# ML estimates (not first-principles results)

crystalline MoC on amorphous Al2O3 with 4.5 O/nm² between them
functional: ML-DFT (r2SCAN)
remark: a learned potential made the glass
unrelaxed work of separation: 2.19 J/m²

Au(111)/La-ended La2SiO5(010) (X1 oxyorthosilicate structure)
functional: ML-r2SCAN+rVV10 with HSE06 band edges
electron barrier: 3.36 eV

tetragonal Ga2AsP(100) [zincblende (110)] with a cubic SrSe(100) overlayer
functional: ML-r2SCAN+rVV10 with HSE06 band edges
valence offset (film less substrate): -0.66 eV

orthorhombic B3Pb [Pmmn]
functional: ML-DFT (r2SCAN)
formation energy: 0.12 eV/atom